{"compound": "Bi1 F1 O6 P2", "space_group": "P21/m", "method": "ML-r2SCAN+rVV10 shifted to the HSE06 gap", "direct optical absorption onset E_onset at 10 μm⁻¹ [eV]": 6.4}
{"compound": "C20H18F2N2O12", "space_group": "P-1", "method": "ML-r2SCAN+rVV10 shifted to the HSE06 gap", "direct optical absorption onset E_onset at 10 μm⁻¹ [eV]": 4.8}
{"compound": "LaCuMgAmO6", "space_group": "Pc", "method": "ML-r2SCAN+U shifted to the HSE06 gap", "direct optical absorption onset E_onset at 10 μm⁻¹ [eV]": 2.1}
{"compound": "Ir1 K1 S4 Sn1", "space_group": "P21/c", "method": "ML-r2SCAN shifted to the HSE06 gap", "direct optical absorption onset E_onset at 10 μm⁻¹ [eV]": 2.9}
{"compound": "F6 In1 Li1 Zn1", "space_group": "P42nm", "method": "ML-r2SCAN shifted to the HSE06 gap", "direct optical absorption onset E_onset at 10 μm⁻¹ [eV]": 8.1}
{"compound": "Ca2ZnCuAgF10", "space_group": "C2/m", "method": "ML-r2SCAN shifted to the HSE06 gap", "direct optical absorption onset E_onset at 10 μm⁻¹ [eV]": 2.7}
{"compound": "Ge1 Na10 O13 Sn3", "space_group": "Cmcm", "method": "ML-r2SCAN shifted to the HSE06 gap", "direct optical absorption onset E_onset at 10 μm⁻¹ [eV]": 4.8}
{"compound": "CaGa2I6", "space_group": "R3", "method": "ML-r2SCAN+rVV10 shifted to the HSE06 gap", "direct optical absorption onset E_onset at 10 μm⁻¹ [eV]": 3.6}